Machine-learning estimates, not calculations

| compound | functional | remark | work of separation [J/m²] |
|---|---|---|---|
| cubic FeSi(100) with a hexagonal VB$_2$(10$\bar{1}$2) overlayer | ML-predicted r2SCAN+rVV10 | this method failed a lab check: work of separation | 4.49 |
| α-Zn$_2$SiO$_4$(11$\bar{2}$0) with a fcc Au(111) overlayer | ML-predicted r2SCAN+rVV10 | this method failed a lab check: work of separation | 0.89 |